Surrogate-model predictions

Q: What does ML-estimated r2SCAN give for Sb migration by the interstitial mechanism in SiO2 (P3221) (α-quartz, charge +5)?
A: The migration energy is 1.56 eV.

Q: What does ML-HSE06 give for the As vacancy and a single Hf atom replacing Al on neighbouring sites in B3 AlAs (remark: shallow levels aren't counted)?
A: The energy of the 0/-1 transition above the valence band top is 1.76 eV.